Estimated by a model fitted to DFT

Formula & Method & Remark & W$_{sep}$ [J m-2] \\
\hline
Fm-3m Au(110) on P21/c Bi2O3(10-1) & ML-r²SCAN+rVV10 & this method failed a lab check: work of separation & 0.62 \\
Ce (111) on a B-terminated Ta$_2$B (001) (CuAl2 structure) substrate & ML-r²SCAN+rVV10 & this method has passed no lab check, and failed one on pairs that react & 3.47 \\
TaN (11-20) (P-62m) on top of Ca$_2$Ga$_2$O$_5$ (010) & ML-r²SCAN+rVV10 & this method failed a lab check: work of separation & 1.7 \\
Mg (0001) on top of Cu$_2$HgSiSe$_4$ (110) & ML-r²SCAN+rVV10 & this method failed a lab check: work of separation & 0.84 \\
CoGe (001) on top of OsAs$_2$ (010) & ML-r²SCAN+rVV10 & this method failed a lab check: work of separation & 2.72 \\
V (100) on top of ZnGa$_2$S$_4$ (100) & ML-r²SCAN+rVV10 & this method failed a lab check: work of separation & 2.31 \\
ZrAl$_3$ (101) on top of tetragonal BaTiO$_3$ (210) & ML-r²SCAN+rVV10 & this method failed a lab check: work of separation & 1.87 \\
Pt$_2$Te$_3$ (0001) on top of SrZnO$_2$ (001) & ML-r²SCAN+rVV10 & this method failed a lab check: work of separation & 0.55 \\
Ir$_3$Si (101) on top of IrGe$_4$ (0001) & ML-r²SCAN+rVV10 & - & 3.49 \\
Al (111) on top of ZrSi$_2$ (021) & ML-r²SCAN+rVV10 & - & 1.99 \\
Sr$_3$V$_2$O$_8$ (01-12) on top of cubic GaN (110) & ML-r²SCAN+rVV10 & - & 1.28 \\
Cu$_2$SiSe$_3$ (010) on top of Sb$_2$S$_3$ (100) & ML-r²SCAN+rVV10 & - & 0.34 \\
W$_2$B (101) on top of ZnAs (001) & ML-r²SCAN+rVV10 & this method failed a lab check: work of separation & 2.83 \\
P63/mmc Mg(0001) on Fm-3m PbTe(111) & ML-r²SCAN+rVV10 & this method failed a lab check: work of separation & 0.52 \\
P4/mmm TaRu(111) on P-4m2 InGaSb2(100) [zincblende (110)] & ML-r²SCAN+rVV10 & this method failed a lab check: work of separation & 3.06 \\
Fd-3m LiGa(111) on Cmcm YGe(010) & ML-r²SCAN+rVV10 & - & 1.57 \\